Surrogate-model predictions

Compound, Symmetry, Case, Method, Remark, Result
monoclinic hafnium(IV) oxide, "P2₁/c, No. 14", Al_Hf-Niᵢ, ML-estimated hybrid DFT (HSE06), shallow levels aren't counted, double donor level (2+/+) above Ev 1.54 eV
corundum (aluminum(III) oxide), -, F_O-Naᵢ, ML-hybrid DFT (HSE06), -, E_bind (energy cost of separating the pair) for F_O⁻ + Naᵢ⁻ ⇌ (F_O-Naᵢ)²⁻ 1.4 eV
AlN, P63mc, "Pd migration by the interstitial mechanism, wurtzite, charge +1", ML-hybrid DFT (HSE06), -, migration barrier 0.9 eV
orthorhombic yttrium(III) fluoride, "Pnma, No. 62", "Cuᵢ diffusion, charge state +1", surrogate DFT (r2SCAN), -, migration barrier 1.02 eV
Si2N2O, Cmc21, "P migration by the interstitial mechanism, orthorhombic, charge +3", estimated DFT (r2SCAN), -, migration barrier 1.47 eV
monoclinic ZrO2, P21/c, Re on Zr's site next to Sr on Zr's site, ML-estimated hybrid DFT (HSE06), shallow levels aren't counted, acceptor level (0/-) above Ev 3.2 eV
CuAu-I ordered As₂GaIn, -, "C_As-W_Ga, ordered alloy", ML-estimated hybrid DFT (HSE06), -, E_bind (energy cost of separating the pair) for C_As⁻ + W_Ga⁺ ⇌ (C_As-W_Ga)⁰ 0.44 eV
InGaZnO4, P2/m, "Ge on Ga's site next to a vacancy of Zn, an ordered alloy", surrogate hybrid DFT (HSE06), -, E_bind (energy cost of separating the pair) for Ge_Ga⁺ + V_Zn²⁻ ⇌ (Ge_Ga-V_Zn)⁻ 0.87 eV
hafnium zirconate, "Pc, No. 7", "Ba_Hf-Ta_Hf, ordered alloy", ML-predicted hybrid DFT (HSE06), shallow levels aren't counted, transition level (4-/5-) above Ev 5.37 eV
CaF2, Fm-3m, Li on Ca's site next to Lu on Ca's site, ML-estimated hybrid DFT (HSE06), -, E_bind (energy cost of separating the pair) for Li_Ca⁻ + Lu_Ca⁻ ⇌ (Li_Ca-Lu_Ca)²⁻ -0.14 eV
magnesium monoxide, -, "Cuᵢ diffusion, charge state 0", estimated hybrid DFT (HSE06), -, migration barrier 0.53 eV
germanium, -, N_Ge-Liᵢ, ML-hybrid DFT (HSE06), -, E_bind (energy cost of separating the pair) for N_Ge⁻ + Liᵢ⁺ ⇌ (N_Ge-Liᵢ)⁰ 0.98 eV